| formula | space group | theory | remark | result |
|---|---|---|---|---|
| a-GeAlBO$_x$ (Ge:Al:B = 67:26:7) | - | ML-r2SCAN+rVV10 | a learned potential made the glass | formation energy -2.10 eV/atom |
| Fe-P-Ge glass (9 at.% P and 8 at.% Ge, balance Fe) | - | ML-r2SCAN | a learned potential made the glass | formation energy -0.01 eV/atom |
| Rb7Na7SbTe4As | P2/m | ML-r2SCAN+rVV10 | - | shear modulus 9.7 GPa |
| amorphous zinc zirconium germanium gallium oxide (Zn0.46Zr0.31Ge0.12Ga0.11O1.485) | - | ML-r2SCAN+rVV10 | a learned potential made the glass | Young's modulus 105 GPa |
| RbNaAl2Te4 | C2/c | ML-r2SCAN+rVV10 | - | shear modulus 9.1 GPa |
| Cu2NiHf3(PO4)6 | P1 | ML-HSE06 | - | estimated band gap 2.45 eV |
| amorphous titanium bismuth lanthanum oxide (Ti0.57Bi0.29La0.14O1.785) | - | ML-r2SCAN+rVV10 | a learned potential made the glass | formation energy -2.90 eV/atom |
| C15H19NO2S | P-1 | ML-r2SCAN+rVV10 and HSE06 | - | electronic permittivity 2.79 |